Estimates from a network trained on simulations for possibly hypothetical materials:

We ran ML-r²SCAN+rVV10 on glassy Sb10Te45S45 (remark: a learned potential made the glass) and found that its density is 4.51 g/cm³.

We ran ML-r²SCAN+rVV10 on glassy (TiO2)0.49(ZrO2)0.4(HfO2)0.11 (remark: a learned potential made the glass) and found that its density is 5.26 g/cm³.

When melt-quenched amorphous Fe72Co21Zr7 is calculated with ML-r²SCAN (remark: a learned potential made the glass), the density is 7.80 g/cm³.

When glassy 36.9MgO·26.8ZnO·24.6SnO2·11.7Al2O3 is calculated with ML-r²SCAN+rVV10 (remark: a learned potential made the glass), the density is 4.66 g/cm³.

We ran ML-r²SCAN+rVV10 on amorphous Sn60Ge26Cu9Al5 oxide (remark: a learned potential made the glass) and found that its density is 5.83 g/cm³.

When glassy 56TiO2·23.3La2O3·10Ta2O5·10.7SiO2 is calculated with ML-r²SCAN+rVV10 (remark: a learned potential made the glass), the density is 5.50 g/cm³.

We ran ML-r²SCAN+rVV10 on glassy 44ZnO·41SnO2·15MgO (remark: a learned potential made the glass) and found that its density is 5.87 g/cm³.

When amorphous Mo59Al41 oxide is calculated with ML-r²SCAN+rVV10 (remark: a learned potential made the glass), the density is 4.24 g/cm³.

When glassy 35Al2O3·54WO3·5.8Nb2O5·5.1Bi2O3 is calculated with ML-r²SCAN+rVV10 (remark: a learned potential made the glass), the density is 4.92 g/cm³.

When glassy 93.6SiO2·3.2Al2O3·3.2B2O3 is calculated with ML-r²SCAN+rVV10 (remark: a learned potential made the glass), the density is 2.20 g/cm³.

When melt-quenched amorphous Co53Fe17W7B23 is calculated with ML-r²SCAN (remark: a learned potential made the glass), the density is 9.25 g/cm³.

We ran ML-r²SCAN+rVV10 on amorphous Sn72W15Si13 oxide (remark: a learned potential made the glass) and found that its density is 5.99 g/cm³.

When melt-quenched amorphous Ni65Al16B19 is calculated with ML-r²SCAN (remark: a learned potential made the glass), the density is 7.35 g/cm³.

When melt-quenched amorphous Zr53Ni19Cu17Ti11 is calculated with ML-r²SCAN (remark: a learned potential made the glass), the density is 6.96 g/cm³.

We ran ML-r²SCAN+rVV10 on amorphous Ga79Ge21 oxynitride with 56% N (remark: a learned potential made the glass) and found that its density is 5.20 g/cm³.

We ran ML-r²SCAN+rVV10 on glassy Hf0.94Si0.06O1.106N0.596 (remark: a learned potential made the glass) and found that its density is 9.61 g/cm³.

We ran ML-r²SCAN+rVV10 on amorphous Zr58Bi42 oxide (remark: a learned potential made the glass) and found that its density is 6.87 g/cm³.

We ran ML-r²SCAN+rVV10 on amorphous Zr52Ti40Y8 oxide (remark: a learned potential made the glass) and found that its density is 4.91 g/cm³.

We ran ML-r²SCAN+rVV10 on glassy In34As51Sb15 (remark: a learned potential made the glass) and found that its density is 6.10 g/cm³.

When glassy Hf0.35Zr0.29Al0.2Si0.16O0.653N0.831 is calculated with ML-r²SCAN+rVV10 (remark: a learned potential made the glass), the density is 6.53 g/cm³.

We ran ML-r²SCAN+rVV10 on glassy 56.4HfO2·17.3Al2O3·10.9La2O3·15.4SiO2 (remark: a learned potential made the glass) and found that its density is 6.60 g/cm³.

When glassy Ge5Sb22Se73 is calculated with ML-r²SCAN+rVV10 (remark: a learned potential made the glass), the density is 4.82 g/cm³.

We ran ML-r²SCAN+rVV10 on amorphous Mo74Si12Li11Y3 oxynitride with 51% N (remark: a learned potential made the glass) and found that its density is 5.29 g/cm³.

We ran ML-r²SCAN+rVV10 on glassy Sc0.38Ta0.37Si0.25O0.798N0.798 (remark: a learned potential made the glass) and found that its density is 5.97 g/cm³.

We ran ML-r²SCAN on amorphous Ni66Ti29B5 (remark: a learned potential made the glass) and found that its density is 7.46 g/cm³.

When glassy Hf30Ga25Te38Se7 is calculated with ML-r²SCAN+rVV10 (remark: a learned potential made the glass), the density is 8.01 g/cm³.

When glassy Ge25Sb17Te8Se50 is calculated with ML-r²SCAN+rVV10 (remark: a learned potential made the glass), the density is 4.90 g/cm³.

When melt-quenched amorphous Fe57Hf22Y21 is calculated with ML-r²SCAN (remark: a learned potential made the glass), the density is 8.33 g/cm³.

We ran ML-r²SCAN on melt-quenched amorphous Fe48Co24Al16B12 (remark: a learned potential made the glass) and found that its density is 6.90 g/cm³.

We ran ML-r²SCAN+rVV10 on glassy (TiO2)0.59(GeO2)0.29(HfO2)0.12 (remark: a learned potential made the glass) and found that its density is 4.67 g/cm³.

When glassy Si0.81Zr0.12Al0.07O1.218N0.498 is calculated with ML-r²SCAN+rVV10 (remark: a learned potential made the glass), the density is 2.91 g/cm³.

When glassy In44Ge17Se39 is calculated with ML-r²SCAN+rVV10 (remark: a learned potential made the glass), the density is 5.80 g/cm³.